Estimates, from a fitted model

Each compound, then its ML-estimated enthalpy of formation from the elements [eV/at.]
RbAsO3, -1.78
erbium iron nitride (Er2FeN3), -1.42
Cd2O4Ti, -2.19
CsGe2N3, -0.36
Cs3AlGe5H2O14, -2.06
Nd2ZnO4, -3.17
TiV2S7, -1.03
Li3WNO3, -1.96